Surrogate-model predictions

compound  space group  case  method  remark  result
C  Fd-3m  diffusion of interstitial palladium, diamond-cubic, q = +2  ML-DFT (r2SCAN)  -  migration barrier 2.71 eV
rhombohedral perovskite LaAlO₃  -  silicon-magnesium pair (SiO–MgLa)  estimated hybrid DFT (HSE06)  -  binding energy (Fermi level in the middle of the gap, positive means attraction) 1.65 eV
sapphire (Al₂O₃)  -  tantalum-beryllium pair (TaAl–BeAl)  ML-predicted hybrid DFT (HSE06)  -  binding energy (Fermi level in the middle of the gap, positive means attraction) 1.32 eV
4H-SiC  -  magnesium-hydrogen pair (MgSi–HSi)  surrogate hybrid DFT (HSE06)  shallow levels aren't counted  transition level ε(0/-1) measured from the VBM 0.65 eV
HfZrO₄  Pc  sodium-lithium pair (NaHf–LiZr), compositionally ordered alloy  estimated hybrid DFT (HSE06)  -  binding energy (neutral pair from neutral constituents, positive means attraction) 1.53 eV
baddeleyite-type HfO₂  -  hydrogen-rhenium pair (Hᵢ–Re_Hf)  ML-predicted hybrid DFT (HSE06)  -  binding energy (neutral pair from neutral constituents, positive means attraction) 1.87 eV
anatase (TiO₂)  -  carbon-manganese pair (Cᵢ–Mn_Ti)  estimated hybrid DFT (HSE06)  shallow levels aren't counted  transition level ε(+5/+4) measured from the VBM 1.06 eV
3C-GaP  -  magnesium-indium pair (MgGa–InGa)  surrogate hybrid DFT (HSE06)  -  binding energy ((In_Ga–Mg_Ga)[-1] formed from In_Ga[0] + Mg_Ga[-1], positive means attraction) 0 eV